ML estimates for known or invented materials (not first-principles results)

Q: What does ML-DFT (r2SCAN) give for amorphous Zr10Ge90 (remark: a learned potential made the glass)?
A: The static dielectric constant ε$_{0}$ is 24.

Task: estimate the ML-DFT (r2SCAN) result for a-Te-Ge-In (21 at.% Ge and 18 at.% In, balance Te) (remark: a learned potential made the glass).
Answer: static dielectric constant ε$_{0}$ 26

Q: What does ML-DFT (r2SCAN) give for amorphous zirconium zinc oxide (Zr$_{0.88}$Zn$_{0.12}$O$_{1.88}$) (remark: a learned potential made the glass)?
A: The static dielectric constant ε$_{0}$ is 24.

Q: What does ML-DFT (r2SCAN) give for a-Se-Te-Zr (36 at.% Te and 5 at.% Zr, balance Se) (remark: a learned potential made the glass)?
A: The static dielectric constant ε$_{0}$ is 21.

Q: What does ML-DFT (r2SCAN) give for amorphous Cu87Si7Zr6 oxynitride with 50% N (remark: a learned potential made the glass)?
A: The static dielectric constant ε$_{0}$ is 16.

Task: estimate the ML-DFT (r2SCAN) result for amorphous gallium lead oxide (Pb/(Ga+Pb) = 0.25) (remark: a learned potential made the glass).
Answer: static dielectric constant ε$_{0}$ 14

Q: What does ML-DFT (r2SCAN) give for amorphous aluminum hafnium oxide (Al$_{0.9}$Hf$_{0.1}$O$_{1.55}$) (remark: a learned potential made the glass)?
A: The static dielectric constant ε$_{0}$ is 10.

Q: What does ML-DFT (r2SCAN) give for amorphous Se40La31Zr29 oxynitride with 12% N (remark: a learned potential made the glass)?
A: The static dielectric constant ε$_{0}$ is 18.